Estimates, from a fitted model

For each compound: ML-estimated fundamental band gap [eV]; ML-estimated shear modulus [GPa]; ML-estimated formation enthalpy [eV per atom]
Na2TiIn2Ge2S10 | 2.19 15.7 -0.9
Ga0.06Sn0.94Ge7 | 0.49 41.7 0.02
Ba0.98Sr0.02Nb2V2O11 | 2.08 37.1 -2.8
ScAgS2 | 2.07 26.6 -1.4
LiBe2ReN4 | 2.98 78 -0.71
Ta2Mn3S4O4 | 1.86 42.1 -1.9
La2Re2S7 | 0.79 35.7 -1.4
PrSi2BiO7 | 4.01 49.6 -2.9
P212121 Ba5Ge2P2.4As3.6 | 0.89 22.3 -1.0
Cs0.02Zn2Ag1.98O3 | 2.14 22.4 -1.0
Ag0.2Cu0.8P2 | 1.43 45.2 -0.17
As1.4S0.6Os | 1.07 104 -0.37
HoKO2 | 5.96 56 -3.1
AgCa2AlTe4 | 1.86 13.1 -1.1
Ge3S5Se | 2.97 12.3 -0.43
Cr2PbS4 | 0.94 36.4 -0.79
Rb0.6Cs0.4Cl | 8.13 8.0 -2.3
Li0.13Na0.87AsSe2 | 1.71 11.2 -0.61
Ru0.92Os0.08Se2 | 0.86 98 -0.56
Cd0.6Hg0.4Te | 0.56 14.6 -0.36
RuS1.86Se0.1 | 1.34 126 -0.69
Zn(ClO3)2 | 6.94 13.0 -0.42
Sr1.8Ca0.2As2Se5 | 1.55 17.2 -1.1
LiMg0.4Ca0.6N | 2.88 64 -0.8
Cu3Sb0.47Sn0.53S4 | 0.92 26.3 -0.35
Li0.85Zn0.15Si1.95Ga0.05N3 | 5.70 116 -1.3
Cd0.75Zn0.25SiAs2 | 1.63 35.4 -0.21
KNd6Cu3Sb5S20 | 1.57 27.1 -1.3
GaSb0.99P0.01 | 0.68 33.9 -0.22
C1.8Ga0.2NS2Cl3 | 2.58 4.55 -0.10
Cs2P4Pt3Se14 | 1.58 9.8 -0.46
NdV2BiS8 | 1.03 21.0 -1.0